Machine-learning estimates, not calculations

compound  case  functional  remark  result
monoclinic HfO2  complex of an Al atom occupying a Hf site and Sr at a Hf site  surrogate HSE06  shallow levels aren't counted  position of the 0/-1 level above the VBM 0.8 eV
4H-SiC  first-neighbour pair formed by substitutional Ti on the Si site and an extra C atom between lattice sites  ML-predicted HSE06  -  binding energy (positive if they attract) (Ti_Si(0) + C_i(-1) → Ti_Si–C_i(-1)) 1.48 eV